Surrogate-model predictions

ErAuSn(110)/UO$_3$(110) interface; estimated r2SCAN+rVV10; work of separation: 1.9 J/m²
hexagonal Si$_3$N$_4$(10$\bar{1}$0)/CuSbS$_2$(001) interface; estimated r2SCAN+rVV10; work of separation: 1.2 J/m²
P4/mmm Ba2Nb5O9(001) on R-3m PdCoO2(01-15); estimated r2SCAN+rVV10; work of separation: 2.2 J/m²
CuTe(001)/DyH$_2$(111) interface; estimated r2SCAN+rVV10; work of separation: 1.2 J/m²
SrTa$_2$O$_6$(001)/ZrMo$_2$O$_8$(001) interface; estimated r2SCAN+rVV10; work of separation: 1 J/m²
Ag$_3$Sn(001)/Ru$_2$B$_3$(10$\bar{1}$0) interface; estimated r2SCAN+rVV10; work of separation: 2.5 J/m²
LaCd(111)/Sr$_2$Ru$_3$O$_{10}$(100) interface; estimated r2SCAN+rVV10; work of separation: 4.2 J/m²
I4/mcm Zr2Ni(101) on P63/mmc MoSe2(0001); estimated r2SCAN+rVV10 (remark: this method failed a lab check: work of separation); work of separation: 1.4 J/m²
hexagonal C(0001)/K$_2$PdCl$_6$(111) interface; estimated r2SCAN+rVV10 (remark: this method failed a lab check: work of separation); work of separation: 0.2 J/m²
I41/amd MoB(001) on I41/amd Sn(110); estimated r2SCAN+rVV10; work of separation: 2.1 J/m²
Fd-3m ScNi2(111) on Pm-3m FeNi3(100); estimated r2SCAN+rVV10; work of separation: 4.5 J/m²
I4/mmm In(110) on P63/m Nb3S4(10-10); estimated r2SCAN+rVV10; work of separation: 1.5 J/m²
Pd$_2$B(101)/Mg$_2$GeO$_4$(111) interface; estimated r2SCAN+rVV10 (remark: this method failed a lab check: work of separation); work of separation: 2.1 J/m²
Sn(101)/Pd$_2$Ge(10$\bar{1}$0) interface; estimated r2SCAN+rVV10; work of separation: 2.2 J/m²
NaCl(100)/ZnGeP$_2$(110) interface; estimated r2SCAN+rVV10; work of separation: 0.3 J/m²
ZrIr$_3$(110)/HfMo$_2$(100) interface; estimated r2SCAN+rVV10; work of separation: 6.2 J/m²
Hf$_2$Te(100)/Cs$_2$PtC$_2$(11$\bar{2}$0) interface; estimated r2SCAN+rVV10 (remark: this method failed a lab check: work of separation); work of separation: 1.4 J/m²
Sm$_2$O$_2$S(01$\bar{1}$1)/BaO(100) interface; estimated r2SCAN+rVV10; work of separation: 0.9 J/m²
TiRu(110)/CsAuCl$_3$(112) interface; estimated r2SCAN+rVV10 (remark: this method failed a lab check: work of separation); work of separation: 2.5 J/m²
ZrTe$_2$(0001)/AlB2-type YSi$_2$(10$\bar{1}$1) interface; estimated r2SCAN+rVV10; work of separation: 0.5 J/m²
Nb$_4$O$_5$(201)/Sr$_2$NBr(0001) interface; estimated r2SCAN+rVV10 (remark: this method failed a lab check: work of separation); work of separation: 0.4 J/m²
In$_2$Si$_2$O$_7$(010)/CuSbS$_2$(001) interface; estimated r2SCAN+rVV10; work of separation: 0.9 J/m²
AgBr(110)/cubic GaN(110) interface; estimated r2SCAN+rVV10; work of separation: 1 J/m²
Nb$_3$Se$_4$(10$\bar{1}$0)/Fe(111) interface; estimated r2SCAN+rVV10; work of separation: 2.3 J/m²
Zr(0001)/Sb$_2$Te(0001) interface; estimated r2SCAN+rVV10; work of separation: 1.9 J/m²
cubic C(110)/BaBiO$_3$(111) interface; estimated r2SCAN+rVV10; work of separation: 2.3 J/m²
Fm-3m LiCl(100) on P4mm BaTiO3(100); estimated r2SCAN+rVV10; work of separation: 0.5 J/m²
Ba(110) deposited on TiO$_2$(110) (rutile type); estimated r2SCAN+rVV10 (remark: this method failed a lab check: a work of adhesion's change between two substrates); work of separation: 2 J/m²
P6/mmm MgB2(10-10) on Cmc21 Mg2PN3(100); estimated r2SCAN+rVV10 (remark: this method failed a lab check: work of separation); work of separation: 2.8 J/m²
YPd$_3$(111)/Ca$_2$SnO$_4$(010) interface; estimated r2SCAN+rVV10 (remark: this method failed a lab check: work of separation); work of separation: 2.1 J/m²
WSi$_2$(101)/monoclinic Ga$_2$O$_3$(100) interface; estimated r2SCAN+rVV10 (remark: this method failed a lab check: work of separation); work of separation: 0.8 J/m²
Ag(100)/CaTe(100) interface; estimated r2SCAN+rVV10 (remark: this method failed a lab check: work of separation); work of separation: 0.8 J/m²